Estimates for ideal, clean interfaces

With estimated r2SCAN+rVV10, we obtain for Td-WTe2(001) on hexagonal NbSe2(0001) a work of separation of 0.4 J/m².
Calculations on R-3 ZnSnF6(01-12) on R-3c CaCO3(10-14) with estimated r2SCAN+rVV10 yield a work of separation of 0.7 J/m².
Calculations on CsCl-type NdZn(100) on cubic Cu3NbSe4(100) with estimated r2SCAN+rVV10 (remark: this method failed a lab check: work of separation) yield a work of separation of 2 J/m².
Calculations on cubic ThN(100) on rhombohedral Al2O3(11-23) with estimated r2SCAN+rVV10 (remark: this method failed a lab check: work of separation) yield a work of separation of 2.3 J/m².
Calculations on R-3m CuGaO2(11-20) on Fm-3m Rb2PbCl6(110) with estimated r2SCAN+rVV10 yield a work of separation of 0.7 J/m².
With estimated r2SCAN+rVV10, we obtain for trigonal La2O2Se(01-11) on cubic SrTiO3(110) a work of separation of 1.2 J/m².
Calculations on cubic GeTe(111) on zircon-type CaCrO4(100) with estimated r2SCAN+rVV10 yield a work of separation of 0.4 J/m².
With estimated r2SCAN+rVV10, we obtain for hexagonal Mg(0001) on rhombohedral KSmS2(0001) (remark: this method failed a lab check: work of separation) a work of separation of 0.2 J/m².
Calculations on orthorhombic HfSi2(001) on tetragonal KrF2(112) with estimated r2SCAN+rVV10 (remark: this method failed a lab check: work of separation) yield a work of separation of 3.7 J/m².
With estimated r2SCAN+rVV10, we obtain for tetragonal NbAs(001) on cubic ZrRh3(100) a work of separation of 4.9 J/m².
With estimated r2SCAN+rVV10, we obtain for fcc Cu(110) on trigonal La2O3(01-11) (remark: this method failed a lab check: work of separation) a work of separation of 1 J/m².
With estimated r2SCAN+rVV10, we obtain for ferroelectric orthorhombic ZrO2(100) on cubic PbSe(110) a work of separation of 0.6 J/m².
Calculations on trigonal InSiTe3(0001) on rhombohedral Sb2Te3(0001) with estimated r2SCAN+rVV10 yield a work of separation of 0.3 J/m².
With estimated r2SCAN+rVV10, we obtain for Fd-3m PrMg2(110) on Pnnm FeAs2(101) (remark: this method failed a lab check: work of separation) a work of separation of 2.6 J/m².
Calculations on Heusler Co2MnSn(100) on B27-TiB(101) with estimated r2SCAN+rVV10 yield a work of separation of 5 J/m².
With estimated r2SCAN+rVV10, we obtain for hexagonal CrSi2(10-10) on cubic CdSe(110) a work of separation of 1.6 J/m².
With estimated r2SCAN+rVV10, we obtain for Pb(111) on LaGaO3(100) (orthorhombic perovskite structure) (remark: this method failed a lab check: a work of adhesion's change between two substrates) a work of separation of 0.6 J/m².
Calculations on hexagonal Zr(0001) on tetragonal HfO2(101) with estimated r2SCAN+rVV10 (remark: this method failed a lab check: work of separation) yield a work of separation of 2.2 J/m².
Calculations on rhombohedral Ni3Se2(10-11) on cubic KBr(100) with estimated r2SCAN+rVV10 (remark: this method failed a lab check: work of separation) yield a work of separation of 0.3 J/m².
With estimated r2SCAN+rVV10, we obtain for fcc Rh(111) on trigonal CaMg2N2(0001) (remark: this method failed a lab check: work of separation) a work of separation of 1.9 J/m².
With estimated r2SCAN+rVV10, we obtain for tetragonal Ta3B2(110) on hexagonal Zr5Si3(10-10) a work of separation of 5 J/m².
With estimated r2SCAN+rVV10, we obtain for tetragonal NbP(001) on rhombohedral NaHF2(11-20) (remark: this method failed a lab check: work of separation) a work of separation of 0.9 J/m².
With estimated r2SCAN+rVV10, we obtain for rock-salt InTe(111) on β′-NbRu(101) a work of separation of 2.2 J/m².
With estimated r2SCAN+rVV10, we obtain for orthorhombic SiSe2(010) on monoclinic Al2O3(100) a work of separation of 0.3 J/m².